Estimated by a model fitted to DFT

We ran surrogate r2SCAN+rVV10 on hexagonal La(0001) grown on Nb(110) and found that its interface separation energy is 2.73 J m-2.
We ran surrogate r2SCAN+rVV10 on Ni3Si(111) grown on Ni(100) and found that its interface separation energy is 4.5 J m-2.
We ran surrogate r2SCAN+rVV10 on LaH2(110) grown on Pt2Ge3(201) and found that its interface separation energy is 1.83 J m-2.
We ran surrogate r2SCAN+rVV10 on Cmcm VB(010) on Fm-3m Cu(110) and found that its interface separation energy is 4.02 J m-2.